Ba<sub>2</sub>Ca<sub>2</sub>Bi<sub>2</sub>Se (I4/mmm), at 300 K | ML-r2SCAN meta-GGA | isotopically pure lattice thermal conductivity: 1.49 W/(m K)
Mg<sub>4</sub>Al<sub>6</sub>Se<sub>12</sub>S (P4mm) | ML-r2SCAN meta-GGA | r2SCAN-BTE orientationally averaged lattice thermal conductivity at 300 K in the isotopically pure limit: 5.2 W/(m K)
Li<sub>2</sub>GeO<sub>3</sub> (C2/c), temperature: 300 | ML-r2SCAN meta-GGA | r2SCAN-BTE orientationally averaged lattice thermal conductivity at 300 K in the isotopically pure limit: 6.4 W/(m K)
BiOF (Imm2), at 300 K | ML-r2SCAN meta-GGA | isotopically pure lattice thermal conductivity: 2.55 W/(m K)
KInSiSe4 (P-1), temperature: 300 | ML-r2SCAN meta-GGA | r2SCAN-BTE orientationally averaged lattice thermal conductivity at 300 K in the isotopically pure limit: 0.58 W/(m K)
Cs<sub>2</sub>AgScCl<sub>6</sub> (R-3m), at 300 K | ML-r2SCAN+rVV10 | isotopically pure lattice thermal conductivity: 0.46 W/(m K)
K5GeAs3 (Pnma), at 300 K | ML-r2SCAN+rVV10 | isotopically pure lattice thermal conductivity: 0.55 W/(m K)
YScGe<sub>2</sub>O<sub>7</sub> (C2), at 300 K | ML-r2SCAN meta-GGA | isotopically pure lattice thermal conductivity: 4.4 W/(m K)
SrThAs<sub>2</sub>S<sub>8</sub> (Pmm2), at 300 K | ML-r2SCAN+rVV10 | isotopically pure lattice thermal conductivity: 0.78 W/(m K)
Ba<sub>2</sub>AsI (P6<sub>3</sub>/mmc), at 300 K | ML-r2SCAN meta-GGA | isotopically pure lattice thermal conductivity: 1.45 W/(m K)
Mg<sub>6</sub>SbPN<sub>2</sub> (P4/mmm), temperature: 300 | ML-r2SCAN meta-GGA | r2SCAN-BTE orientationally averaged lattice thermal conductivity at 300 K in the isotopically pure limit: 7.1 W/(m K)
Sr4CoNpO8 (Cmmm), at 300 K | ML-r2SCAN+U | isotopically pure lattice thermal conductivity: 2.90 W/(m K)
CaGe<sub>2</sub>Sb<sub>2</sub>O<sub>7</sub> (R-3), temperature: 300 | ML-r2SCAN meta-GGA | r2SCAN-BTE orientationally averaged lattice thermal conductivity at 300 K in the isotopically pure limit: 3.21 W/(m K)
Zn2GeSnP4 (I-4) | ML-r2SCAN meta-GGA | r2SCAN-BTE orientationally averaged lattice thermal conductivity at 300 K in the isotopically pure limit: 37 W/(m K)
Ag2Hf2O5 (Pnna), at 300 K | ML-r2SCAN meta-GGA | isotopically pure lattice thermal conductivity: 1.62 W/(m K)
RaAg<sub>2</sub>SnS<sub>4</sub> (I222), at 300 K | ML-r2SCAN meta-GGA | isotopically pure lattice thermal conductivity: 0.78 W/(m K)